Estimates, from a fitted model

# ML-estimated band-gap energy [electronvolts]; ML-estimated volume per atom [Å³]; ML-estimated enthalpy of formation [eV atom⁻¹]
Ba₂.₆₇La₀.₃₃Sn₀.₆Sb₂.₄Se₈ is 1.1 30.1 -1.2
Cs₂CrCuCl₇ is 1.8 27.3 -1.6
Lu₄Cd₂Ga₂Se₁₁ is 2.1 25.3 -1.4
KSiS₂ (space group R3̄m, no. 166) is 3.4 25.7 -1.2
Na₀.₀₄K₁.₉₆SmP₂S₇ is 2.9 25.9 -1.2
LaMoN₃ (space group R3c, no. 161) is 1.1 12.84 -1.0
SnInBO4 is 3.2 12.95 -2.0
V₀.₈Cr₀.₂S₂ is 0.42 17.58 -0.9
V2Fe5Pb3O16 is 1.8 13.28 -1.8
Sr₇CaTe₃S₅ is 3.6 29.9 -2.3
KScCs2Cl6 is 5.6 31.8 -2.4
Cu1.001Ga4.2544Al0.1316Se8.613 is 1.8 23.9 -0.69
La₂CCl₀.₅I₁.₅ is 0.66 30.5 -1.4
Cs₃CeAs₂S₈ is 2.2 31.1 -1.1
Be₄Sb₃ is 0.66 17.81 -0.03
Ba₂GdInO₅ is 3.8 17.32 -2.9